Rough figures, taken from calculations and perturbed at random

With approximate HSE06 hybrid DFT, we obtain for the fluorine–nitrogen complex (FO–NO) in rhombohedral AlLaO3 (space group R-3c) an E_bind (energy released on pairing) for neutral pair from neutral constituents of 3.48 eV. With approximate HSE06 hybrid DFT, we obtain for the aluminum–molybdenum complex (AlIn–MoIn) in c-In2O3 an E_bind (energy released on pairing) for EF at midgap of -0.29 eV. With approximate HSE06 hybrid DFT, we obtain for B on Ga's site next to interstitial Li in wurtzite GaN (space group P63mc) an E_bind (energy released on pairing) for neutral pair from neutral constituents of 0.02 eV. Calculations on the carbon–oxygen complex (CSi–ON) in β-N4Si3 with approximate HSE06 hybrid DFT (remark: the host may rearrange around O_N(0)) yield an E_bind (energy released on pairing) for neutral pair from neutral constituents of 2.69 eV. With approximate HSE06 hybrid DFT, we obtain for the nitrogen–nitrogen complex (N_i–N_i) in 4H-CSi (remark: N_i can rearrange into a lower defect) an E_bind (energy released on pairing) for neutral pair from neutral constituents of 2.52 eV. With approximate HSE06 hybrid DFT, we obtain for the gallium–nitrogen complex (GaZn–NO) in wurtzite OZn (space group P6_3mc) an E_bind (energy released on pairing) for Ga_Zn¹⁺ + N_O¹⁻ ⇌ (Ga_Zn–N_O)⁰ of 0.9 eV. Calculations on the yttrium–yttrium complex (YAl–YAl) in α-Al2O3 with approximate HSE06 hybrid DFT yield an E_bind (energy released on pairing) for Y_Al⁰ + Y_Al¹⁺ ⇌ (Y_Al–Y_Al)¹⁺ of 0.22 eV. With approximate HSE06 hybrid DFT, we obtain for Be on In's site next to Sn on In's site in zinc-blende InP (space group F-43m) an E_bind (energy released on pairing) for neutral pair from neutral constituents of 1.49 eV. With approximate HSE06 hybrid DFT, we obtain for the aluminum–nitrogen complex (AlGa–NO) in beta-Ga2O3 (remark: Al_Ga–N_O(+3) has rearranged away from the named sites) an E_bind (energy released on pairing) for Al_Ga⁰ + N_O³⁺ ⇌ (Al_Ga–N_O)³⁺ of 0.11 eV. With approximate HSE06 hybrid DFT, we obtain for the magnesium–hydrogen complex (Mg_Ga–H_i) in ZB AsGa an E_bind (energy released on pairing) for Mg_Ga¹⁻ + H_i¹⁻ ⇌ (Mg_Ga–H_i)²⁻ of -0.46 eV. With approximate HSE06 hybrid DFT, we obtain for a vacancy of O next to a vacancy of O in tetragonal SrTiO3 (space group I4/mcm) (remark: sensitive to the host's soft mode; the perfect host can distort, which the reference lacks; v_O–v_O(+4) may not be converged) an E_bind (energy released on pairing) for EF at midgap of -0.12 eV. Calculations on the arsenic–germanium complex (AsC–GeC) in cubic C (space group Fd-3m) with approximate HSE06 hybrid DFT (remark: As_C–Ge_C(-1) has rearranged away from the named sites; the host may rearrange around As_C–Ge_C(-1)) yield an E_bind (energy released on pairing) for As_C⁰ + Ge_C⁰ + e⁻ ⇌ (As_C–Ge_C)¹⁻ of 0.1 eV. With approximate HSE06 hybrid DFT, we obtain for the aluminum–vacancy complex (AlTi–VO) in anatase (O2Ti) an E_bind (energy released on pairing) for neutral pair from neutral constituents of 3.66 eV. Calculations on Hf on Si's site next to interstitial H in alpha-quartz SiO2 (space group P3221) with approximate HSE06 hybrid DFT yield an E_bind (energy released on pairing) for Hf_Si⁰ + H_i¹⁻ ⇌ (Hf_Si–H_i)¹⁻ of 0.65 eV. Calculations on Be on B's site next to Be on B's site in h-BN (space group P63/mmc) with approximate HSE06 hybrid DFT yield an E_bind (energy released on pairing) for EF at the CBM of -1.04 eV. Calculations on Si on Hf's site next to interstitial O in monoclinic HfO2 (space group P21/c) with approximate HSE06 hybrid DFT yield an E_bind (energy released on pairing) for Si_Hf⁰ + O_i²⁻ ⇌ (Si_Hf–O_i)²⁻ of 0.63 eV. With approximate HSE06 hybrid DFT, we obtain for the antimony–silicon complex (SbGe–SiGe) in Ge-I an E_bind (energy released on pairing) for EF at the CBM of -0.13 eV. With approximate HSE06 hybrid DFT, we obtain for Cl on O's site next to interstitial H in monoclinic ZrO2 (space group P21/c) an E_bind (energy released on pairing) for EF at the CBM of 0.03 eV. Calculations on N on S's site next to a vacancy of W in 2H-WS2 (space group P63/mmc) with approximate HSE06 hybrid DFT yield an E_bind (energy released on pairing) for N_S⁰ + V_W⁰ ⇌ (N_S–V_W)⁰ of -0.03 eV. With approximate HSE06 hybrid DFT, we obtain for the bismuth–antimony complex (BiSi–SbSi) in diamond cubic Si an E_bind (energy released on pairing) for Bi_Si⁰ + Sb_Si¹⁺ + e⁻ ⇌ (Bi_Si–Sb_Si)⁰ of 0.45 eV. With approximate HSE06 hybrid DFT, we obtain for the chlorine–oxygen complex (ClS–OS) in 2H-MoS2 an E_bind (energy released on pairing) for neutral pair from neutral constituents of 0.47 eV. With approximate HSE06 hybrid DFT, we obtain for the beryllium–vacancy complex (BeAl–VAl) in zinc-blende AlAs (space group F-43m) (remark: the host may rearrange around Be_Al–v_Al(0); Be_Al–v_Al can rearrange into a lower defect; v_Al(+1) can rearrange into a lower defect; v_Al can rearrange into a lower defect) an E_bind (energy released on pairing) for EF at the VBM of 0.94 eV. Calculations on the antimony–oxygen complex (Sb_Si–O_i) in zinc-blende Si0.5Ge0.5 (modeled as an ordered alloy) with approximate HSE06 hybrid DFT yield an E_bind (energy released on pairing) for EF at the VBM of 0.39 eV. With approximate HSE06 hybrid DFT, we obtain for Na on Ca's site next to O on F's site in CaF2 (space group Fm-3m) (remark: the host may rearrange around Na_Ca–O_F(0); the host may rearrange around O_F(+1)) an E_bind (energy released on pairing) for Na_Ca¹⁻ + O_F¹⁺ ⇌ (Na_Ca–O_F)⁰ of 1.09 eV.